Estimates for ideal, clean interfaces

## tetragonal ZrH₂(101)/FeB-type ZrGe(001) interface
estimated r²SCAN+rVV10 results
W_sep: 2.04 J m-2